tetragonal Ta$_2$Ni (211) deposited on orthorhombic RuSb$_2$ (010)
functional: ML-r2SCAN+rVV10 with HSE06 band edges
remark: this method failed a lab check
φ$_{Bn}$: -0.09 eV

cubic Ir (111) deposited on orthorhombic Ca$_2$Ge (001)
functional: ML-r2SCAN+rVV10 with HSE06 band edges
remark: this method failed a lab check
φ$_{Bn}$: 0.60 eV